{"compound": "Ba2MnSi3", "space_group": "P63/mmc", "system": "Si migration by the interstitial mechanism, path: the easiest", "method": "ML-r²SCAN on a learned potential's paths", "migration barrier [eV]": 0.82}
{"compound": "Re(0001) on PbF2(111) (fluorite structure)", "method": "ML-r²SCAN+rVV10", "remark": "this method failed a lab check", "work of separation [J/m²]": 0.89}
{"compound": "CoGe3Te8F48", "space_group": "C2/m", "method": "ML-HSE06 hybrid DFT", "estimated band gap [eV]": 4.52}
{"compound": "Rb2ThF6", "space_group": "P321", "system": "(10-10) surface, from the bulk band edges", "method": "ML-HSE06 hybrid DFT", "ionization energy [eV]": 8.65}